Surrogate-model predictions

formula  symmetry  case  theory  remark  result
monoclinic hafnium dioxide  #14  interstitial Co diffusion, monoclinic, charge state +3  estimated r2SCAN meta-GGA  -  migration barrier 3.46 eV
3C-silicon carbide  -  (B$_{\mathrm{Si}}$–Se$_{\mathrm{C}}$) defect complex  surrogate HSE06 hybrid DFT  -  binding energy E$_{b}$ for (B$_{\mathrm{Si}}$-Se$_{\mathrm{C}}$)$^{•}$ formed from B$_{\mathrm{Si}}$′ + Se$_{\mathrm{C}}^{••}$ (positive means attraction) 2.11 eV
rutile germanium oxide  #136  (Hf$_{\mathrm{Ge}}$–Fe$_{\mathrm{i}}$) defect complex  estimated HSE06 hybrid DFT  shallow levels aren't counted  triple donor level (2+/3+) above E$_{v}$ 0.76 eV
diamond cubic silicon  -  (Ru$_{\mathrm{Si}}$–Ni$_{\mathrm{i}}$) defect complex  estimated HSE06 hybrid DFT  -  binding energy E$_{b}$ for neutral defects (positive means attraction) 0.32 eV
2H-tungsten diselenide  -  (In$_{\mathrm{W}}$–Sb$_{\mathrm{W}}$) defect complex  ML-HSE06 hybrid DFT  -  binding energy E$_{b}$ for (In$_{\mathrm{W}}$-Sb$_{\mathrm{W}}$)′′ formed from In$_{\mathrm{W}}$′ + Sb$_{\mathrm{W}}$′ (positive means attraction) -0.44 eV
alpha-quartz silicon dioxide  -  (Be$_{\mathrm{Si}}$–Ga$_{\mathrm{Si}}$) defect complex  ML-estimated HSE06 hybrid DFT  shallow levels aren't counted  donor level (0/+) above E$_{v}$ 0.27 eV
α-aluminium oxide  #167  (B$_{\mathrm{Al}}$–O$_{\mathrm{Al}}$) defect complex  ML-estimated HSE06 hybrid DFT  shallow levels aren't counted  transition level (6−/5−) above E$_{v}$ 7.9 eV
germanium-I  -  (Al$_{\mathrm{Ge}}$–Pd$_{\mathrm{Ge}}$) defect complex  estimated HSE06 hybrid DFT  -  binding energy E$_{b}$ for neutral defects (positive means attraction) 0.66 eV
bixbyite indium sesquioxide  #206  (Ag$_{\mathrm{In}}$–Ge$_{\mathrm{In}}$) defect complex  estimated HSE06 hybrid DFT  shallow levels aren't counted  donor level (0/+) below E$_{c}$ 1.74 eV
monoclinic ordered Hf$_{0.5}$Zr$_{0.5}$O$_{2}$  #7  (Lu$_{\mathrm{Hf}}$–Sr$_{\mathrm{Hf}}$) defect complex, long-range-ordered alloy  estimated HSE06 hybrid DFT  -  binding energy E$_{b}$ for (Lu$_{\mathrm{Hf}}$-Sr$_{\mathrm{Hf}}$)$^{×}$ formed from Lu$_{\mathrm{Hf}}$′ + Sr$_{\mathrm{Hf}}^{•}$ (positive means attraction) 0.38 eV
2H-aluminum nitride  -  (As$_{\mathrm{N}}$–Nb$_{\mathrm{Al}}$) defect complex  ML-HSE06 hybrid DFT  shallow levels aren't counted  double donor level (+/2+) above E$_{v}$ 2.96 eV
rhombohedral LaAlO3  R-3c  C on La's site next to interstitial Co  ML-predicted HSE06 hybrid DFT  -  binding energy E$_{b}$ for (C$_{\mathrm{La}}$-Co$_{\mathrm{i}}$)$^{••••}$ formed from C$_{\mathrm{La}}^{•}$ + Co$_{\mathrm{i}}^{•••}$ (positive means attraction) 1.42 eV